# A fitted model's guesses

[ML-r2SCAN+rVV10] film of cubic Fe(111) on trigonal HfS2(0001) (remark: this method failed a lab check): work of separation = 1.43 J/m²
[ML-r2SCAN+rVV10] Fm-3m BaO(100) on Pbcm CaNb2O4(010) (remark: this method failed a lab check): work of separation = 1.26 J/m²
[ML-r2SCAN+rVV10] film of tetragonal ZnSnP2(100) on orthorhombic SrCaGe(101) (remark: this method failed a lab check): work of separation = 1.55 J/m²
[ML-r2SCAN+rVV10] film of tetragonal FeNi(101) on orthorhombic LaGaO3(110) (remark: this method failed a lab check): work of separation = 1.59 J/m²
[ML-r2SCAN+rVV10] Fm-3m Pt(111) on P3121 GeO2(10-10) (remark: this method failed a lab check): work of separation = 2.32 J/m²
[ML-r2SCAN+rVV10] P63mc BeO(0001)A on Fm-3m PbTe(100) (remark: this method failed a lab check): work of separation = 0.73 J/m²
[ML-r2SCAN+rVV10] film of orthorhombic SrHfO3(010) on rhombohedral MoS2(0001) (remark: this method failed a lab check): work of separation = 0.54 J/m²
[ML-r2SCAN+rVV10] R-3m CdCN2(01-12) on I-42d CuBS2(110) (remark: this method failed a lab check): work of separation = 0.56 J/m²
[ML-r2SCAN+rVV10] film of cubic InAs(110) on fcc Cu(110), fit 3 (remark: this method failed a lab check): work of separation = 1.80 J/m²
[ML-r2SCAN+rVV10] film of fcc Au(110) on hexagonal LiO(0001) (remark: this method failed a lab check): work of separation = 0.80 J/m²
[ML-r2SCAN+rVV10] P63/mmc InSe(0001) on Fm-3m ScB12(100) (remark: this method failed a lab check): work of separation = 0.56 J/m²
[ML-r2SCAN+rVV10] film of monoclinic CuAl(11-2) on monoclinic TiO(20-1) (remark: this method failed a lab check): work of separation = 2.20 J/m²
[ML-r2SCAN+rVV10] film of cubic ScAl3(100) on monoclinic TaON(100) (remark: this method failed a lab check): work of separation = 2.03 J/m²
[ML-r2SCAN+rVV10] film of cubic PbS(100) on fluorite CaF2(111) (remark: this method failed a lab check): work of separation = 0.34 J/m²
[ML-r2SCAN+rVV10] Pm-3m ScRh3(100) on R-3m PtCoO2(11-20) (remark: this method failed a lab check): work of separation = 3.49 J/m²
[ML-r2SCAN+rVV10] film of tetragonal Bi2OS2(001) on cubic GaAs(110) (remark: this method failed a lab check): work of separation = 0.40 J/m²